- FrScZnPo3 (space group R3): ML-r2SCAN+rVV10 mh 0.44 m₀
- YPt3/CdZnTe2(001) Schottky contact: ML-r2SCAN γ_int 0.36 J/m^2